Machine-learning estimates, not calculations

Q: What does estimated r2SCAN+rVV10 give for Ta(110) on Ta3N5(011) (pseudobrookite structure) (remark: this method failed its lab check)?
A: The interfacial work of separation is 2.94 J/m^2.

Q: What does estimated r2SCAN+rVV10 give for a film of orthorhombic AuSn4(001) on hexagonal Zr(0001)?
A: The interfacial work of separation is 2.84 J/m^2.